ML estimates.

formula  symmetry  theory  electron effective mass [m_e]
C12H17NS2  P21  ML-r²SCAN+rVV10  5
K3Zn3ReBr9Cl4  P3  ML-r²SCAN+rVV10  17
cesium molybdenum ruthenium iodide Cs3MoRuI9  Pm  ML-r²SCAN+U+rVV10  4
ordered K0.5Na0.5NH2  Pnma  ML-r²SCAN+rVV10  0.5
K3PdC6N6O5  P-1  ML-r²SCAN+rVV10  16
Ca2AgO3  C2/m  ML-r²SCAN  0.8
Rb3Ge2Cl9  P3m1  ML-r²SCAN+rVV10  0.6
ScAl(FeO3)2  R-3  ML-r²SCAN  9
C6H15ClN2S  P-1  ML-r²SCAN+rVV10  4
rubidium potassium barium oxide RbKBa4O5  P2/m  ML-r²SCAN+U  0.6
Zn2AlO3Cl  P4/nmm  ML-r²SCAN+U  0.4
OsPS  P21/c  ML-r²SCAN  1.2
Ba2H3CPO3Cl2  P-1  ML-r²SCAN+rVV10  0.8
Bi3O4Br  Pnna  ML-r²SCAN  0.5
YSb3(PO4)6  R3  ML-r²SCAN  0.7
calcium bismuth arsenide Ca3BiAs  Pnma  ML-r²SCAN+rVV10  0.28
C16H22N2  P-1  ML-r²SCAN  4
Sr3La3Si2Sb3Te3Se3  P1  ML-r²SCAN+rVV10  0.4
BeSeO4  Pmn21  ML-r²SCAN  0.6
Zn2(TeO3)Cl2  I41/acd  ML-r²SCAN+rVV10  3
CaMn2PN  Cmcm  ML-HSE06 with spin-orbit coupling where it matters, over all directions  0.9
potassium aluminum hafnium chloride KAlHfCl6  P312  ML-r²SCAN+rVV10  7
Cs2Ca5Pa2Sb2SO7  R3  ML-r²SCAN+rVV10  3
C8H10Cl2O2Ru  P-1  ML-r²SCAN  7
zinc tin oxide Zn2SnO4  P42/mmc  ML-r²SCAN+U  0.24
lithium vanadium cobalt oxide Li2VCo3O8  R3m  ML-r²SCAN+U  4
ordered Al0.5In0.5F3  R-3  ML-r²SCAN  0.6
lithium bismuth oxide Li3BiO3  P21/m  ML-r²SCAN+rVV10  0.9
MnSiO4  I41md  ML-r²SCAN+U  1.7
cobalt palladium oxide CoPdO3  R-3  ML-r²SCAN+U  2.8
silver lithium aluminum fluoride AgLiAlF5  C2/c  ML-r²SCAN  0.6
RbNF  Pbam  ML-r²SCAN+rVV10  2.0